Calculated results with some random noise added

## alpha-quartz silica (P3_221), B–Ge defect pair (B(Si)–Ge(Si))
approximate HSE06 results
remark: the host may rearrange around B_Si–Ge_Si(-3); some electrons of B_Si–Ge_Si(-3) may be the host's own; B_Si–Ge_Si(-3) may not be converged
binding energy (positive if they attract) (B_Si(-1) + Ge_Si(-1) + e⁻ → B_Si–Ge_Si(-3)): 0.88 eV

## monoclinic zirconia (P2_1/c), Hf–Ta defect pair (Hf(Zr)–Ta(Zr))
approximate HSE06 results
binding energy (positive if they attract) (Hf_Zr(0) + Ta_Zr(0) → Hf_Zr–Ta_Zr(0)): -0.48 eV

## diamond cubic silicon, Pt–F defect pair (Pt(Si)–F(i))
approximate HSE06 results
binding energy (positive if they attract) (Pt_Si(0) + F_i(+1) → Pt_Si–F_i(+1)): 0.37 eV

## bixbyite indium oxide, Ti–Zn defect pair (Ti(In)–Zn(In))
approximate HSE06 results
binding energy (positive if they attract) (Ti_In(+1) + Zn_In(0) → Ti_In–Zn_In(+1)): 0.27 eV

## 4H-silicon carbide, F–P defect pair (F(C)–P(C))
approximate HSE06 results
binding energy (positive if they attract) (F_C(-1) + P_C(+1) → F_C–P_C(0)): 1.93 eV

## 2H-aluminum nitride, Ga–Ti defect pair (Ga(Al)–Ti(Al))
approximate HSE06 results
binding energy (positive if they attract) (between neutral defects): 0 eV

## corundum (alumina), C–Hf defect pair (C(O)–Hf(Al))
approximate HSE06 results
remark: C_O–Hf_Al(+4) may not be converged; the host may rearrange around C_O–Hf_Al(+4)
binding energy (positive if they attract) (C_O(+3) + Hf_Al(+1) → C_O–Hf_Al(+4)): -1.17 eV

## beta-silicon nitride, vacancy–O defect pair (V(Si)–O(i))
approximate HSE06 results
remark: v_Si–O_i(+2) can rearrange into a lower defect; v_Si–O_i can rearrange into a lower defect; v_Si can rearrange into a lower defect
binding energy (positive if they attract) (v_Si(0) + O_i(+1) + h⁺ → v_Si–O_i(+2)): 3.83 eV

## wurtzite beryllium oxide, B–B defect pair (B(Be)–B(Be))
approximate HSE06 results
remark: the host may rearrange around B_Be–B_Be(-4); B_Be–B_Be(-4) may not be converged
binding energy (positive if they attract) (B_Be(-3) + B_Be(-1) → B_Be–B_Be(-4)): 2.87 eV

## alpha-gallium nitride, Si–H defect pair (Si(Ga)–H(i))
approximate HSE06 results
binding energy (positive if they attract) (Si_Ga(+1) + H_i(+1) → Si_Ga–H_i(+2)): -0.3 eV

## sphalerite (zinc sulfide), Ag–vacancy defect pair (Ag(Zn)–V(S))
approximate HSE06 results
binding energy (positive if they attract) (Ag_Zn(-1) + v_S(0) → Ag_Zn–v_S(-1)): 1.48 eV

## monoclinic hafnium oxide (P2_1/c), Ba–In defect pair (Ba(Hf)–In(Hf))
approximate HSE06 results
remark: the host may rearrange around Ba_Hf–In_Hf(0); the host may rearrange around Ba_Hf(+1); a lower state of Ba_Hf(+1) may be missing; the host may rearrange around In_Hf(+1)
binding energy (positive if they attract) (Fermi level at the host's own trapped hole's level): 0.47 eV

## ordered Hf0.5Zr0.5O2 (Pc), F–W defect pair (F(O)–W(Hf)), an ordered alloy
approximate HSE06 results
binding energy (positive if they attract) (F_O(+1) + W_Hf(+1) → F_O–W_Hf(+2)): -0.68 eV

## BN (F-43m), S on N's site next to a vacancy of N
approximate HSE06 results
remark: S_N–v_N(-2) can rearrange into a lower defect; S_N–v_N(-2) has rearranged away from the named sites; S_N–v_N can rearrange into a lower defect; v_N can rearrange into a lower defect
binding energy (positive if they attract) (Fermi level at the conduction band's bottom): 3.69 eV

## cubic aluminum arsenide, O–vacancy defect pair (O(As)–V(As))
approximate HSE06 results
remark: the host may rearrange around O_As–v_As(0); O_As–v_As can rearrange into a lower defect
binding energy (positive if they attract) (between neutral defects): 1.02 eV

## β-gallium oxide (C2/m), Ca–Ga defect pair (Ca(Ga)–Ga(i))
approximate HSE06 results
binding energy (positive if they attract) (Ca_Ga(-1) + Ga_i(+1) → Ca_Ga–Ga_i(0)): 0.79 eV